Surrogate-model predictions

{"formula": "monoclinic ZrO2", "sg": "P21/c", "case": "Fe on Zr's site next to Mg on Zr's site", "xc": "ML-DFT-HSE06", "binding energy (positive if they attract) (Fe_Zr(-1) + Mg_Zr(0) → Fe_Zr–Mg_Zr(-1)) [eV]": 0.67}
{"formula": "ferroelectric orthorhombic HfO2", "case": "Mg_Hf–W_Hf complex", "xc": "ML-predicted DFT-HSE06", "remark": "shallow levels aren't counted", "transition level above valence band (-5/-6) [eV]": 5.69}
{"formula": "rock-salt MgO", "case": "N_O–Y_Mg complex", "xc": "ML-estimated DFT-HSE06", "binding energy (positive if they attract) (N_O(+1) + Y_Mg(+1) → N_O–Y_Mg(+2)) [eV]": -0.49}
{"formula": "α-GaN", "case": "P_N–W_Ga complex", "xc": "ML-estimated DFT-HSE06", "binding energy (positive if they attract) (P_N(0) + W_Ga(+3) → P_N–W_Ga(+3)) [eV]": 0.23}
{"formula": "θ-Al2O3", "sg": "C2/m", "case": "Mo on Al's site next to W on Al's site", "xc": "ML-estimated DFT-HSE06", "remark": "shallow levels aren't counted", "transition level above valence band (-1/-2) [eV]": 6.13}
{"formula": "4H-SiC", "sg": "P63mc", "case": "Sc on Si's site next to Se on C's site", "xc": "ML-predicted DFT-HSE06", "remark": "shallow levels aren't counted", "transition level above valence band (0/-1) [eV]": 3.09}
{"formula": "2H-MoS2", "case": "Be_Mo–Ta_Mo complex", "xc": "surrogate DFT-HSE06", "binding energy (positive if they attract) (Be_Mo(0) + Ta_Mo(-1) → Be_Mo–Ta_Mo(-1)) [eV]": 0.27}
{"formula": "La2O3", "sg": "P-3m1", "case": "Co migration by the interstitial mechanism, hexagonal, charge -1", "xc": "estimated DFT-r2SCAN", "migration barrier [eV]": 0.8}
{"formula": "zinc-blende GaP", "sg": "F-43m", "case": "interstitial antimony diffusion, q = +3", "xc": "ML-predicted DFT-r2SCAN", "migration barrier [eV]": 1.59}
{"formula": "rutile TiO2", "sg": "P42/mnm", "case": "Sn on Ti's site next to interstitial Cu", "xc": "ML-estimated DFT-HSE06", "binding energy (positive if they attract) (Fermi level at mid-gap) [eV]": -0.03}
{"formula": "InGaZnO4", "sg": "P2/m", "case": "Al on In's site next to La on Ga's site, an ordered alloy", "xc": "ML-DFT-HSE06", "remark": "shallow levels aren't counted", "transition level above valence band (+1/0) [eV]": 0.46}
{"formula": "zinc-blende ZnTe", "sg": "F-43m", "case": "diffusion of zinc-site tin via zinc vacancies, q = 0", "xc": "surrogate DFT-HSE06", "migration barrier [eV]": 1.54}